Estimated by a model fitted to DFT

- Immm Li2PdO2(001) on P21/c Ba2Bi2O5(10-1): ML-predicted r²SCAN+rVV10 interfacial work of separation 0.73 J/m^2
- bcc Na(110) on cubic ZnSe(110): ML-predicted r²SCAN+rVV10 (remark: this method failed a lab check: work of separation) interfacial work of separation 0.69 J/m^2
- rhombohedral Sr2NI(0001) on tetragonal Pr2O2Te(101): ML-predicted r²SCAN+rVV10 interfacial work of separation 0.25 J/m^2
- Os(0001)/RuB2(210) (ruthenium diboride structure) stack: ML-predicted r²SCAN+rVV10 (remark: this method has passed no lab check, and failed one on pairs that react) interfacial work of separation 4.21 J/m^2
- tetragonal Sn(110) on tetragonal RbN3(112): ML-predicted r²SCAN+rVV10 (remark: this method failed a lab check: work of separation) interfacial work of separation 0.25 J/m^2
- Pt(001)/MoO2(−101) (tugarinovite structure) stack: ML-predicted r²SCAN+rVV10 (remark: this method has passed no lab check, and failed one on pairs that react) interfacial work of separation 1.68 J/m^2
- tetragonal BiOCl(001) on orthorhombic Bi2SiO5(110): ML-predicted r²SCAN+rVV10 interfacial work of separation 0.22 J/m^2
- bct Pa(110) on cubic BAs(110): ML-predicted r²SCAN+rVV10 (remark: this method failed a lab check: work of separation) interfacial work of separation 3.2 J/m^2
- hexagonal BaAg5(10-10) on marcasite-type CuSe2(010): ML-predicted r²SCAN+rVV10 interfacial work of separation 1.65 J/m^2
- orthorhombic Pd3B(001) on cubic GaSb(110): ML-predicted r²SCAN+rVV10 (remark: this method failed a lab check: work of separation) interfacial work of separation 1.89 J/m^2
- Pbca ZnSb(010) on Fm-3m NiO(100): ML-predicted r²SCAN+rVV10 interfacial work of separation 0.66 J/m^2
- tetragonal YB4(001) on cubic LaSn3(100): ML-predicted r²SCAN+rVV10 interfacial work of separation 3.18 J/m^2
- P63/mmc Ti(10-10) on Aea2 Si2CN4(100): ML-predicted r²SCAN+rVV10 (remark: this method failed a lab check: work of separation) interfacial work of separation 2.87 J/m^2
- Pm-3m Fe4N(110) on Pnma YScO3(100): ML-predicted r²SCAN+rVV10 (remark: this method failed a lab check: work of separation) interfacial work of separation 2.07 J/m^2
- cubic TbHg(110) on tetragonal Hf2Si(101): ML-predicted r²SCAN+rVV10 interfacial work of separation 2.59 J/m^2
- hexagonal Ti2InN(10-10) on TiO2(100) (P42/mnm): ML-predicted r²SCAN+rVV10 (remark: this method failed a lab check: work of separation) interfacial work of separation 1.48 J/m^2